Estimates, from a fitted model

# ML-estimated thermal conductivity k [W/(m K)]; ML-estimated volume per atom V₀ [Å³]
NaZn4B3O9 [P2/c, monoclinic]: 3.45, 11.77
KY(WS4)2: 1.64, 25.0
InSiS3: 1.61, 22.2
VLuSe4: 1.70, 23.6
Eu2CaGe2: 1.83, 28.2
O3Ru2: 26.0, 10.34
Ti0.2Zr0.8B2: 94, 9.91
Pt2CoS4 [Fd-3m, cubic]: 6.8, 16.89
Sm3Y5O12: 4.96, 15.11
BiNa2HSO2: 1.02, 16.80
Bi2Sr2Ca: 1.22, 37.6
VBS4: 4.80, 20.1
BiCeSb2N2O5: 1.52, 16.13
Eu2RuO4: 3.31, 13.30
NdAsSe: 1.96, 23.8
Pb7Bi8S19: 0.75, 25.7